# Predictions of a model fitted to DFT for real and hypothetical materials (not simulated directly)

KTaO3/BiSc0.75Al0.25O3 (substrate: YInO3(001)) by an ML model of a dielectric-dependent hybrid+SOC (remark: this method failed a lab check) -> valence band discontinuity ΔEv (positive if higher in the first layer) -0.8 eV
ZrC (Fm-3m) by ML-r2SCAN+rVV10 -> predicted electronic band gap 0.0 eV
ordered LiIn2Nb0.5Ta0.5N4 (No. 4), (1 0 -1) face by ML-DFT (r2SCAN) -> ionization potential (IP) 4.9 eV
Zr2Pd on CdS(0001) by ML-r2SCAN with HSE06 band edges (remark: this method failed a lab check) -> n-type Schottky barrier -0.3 eV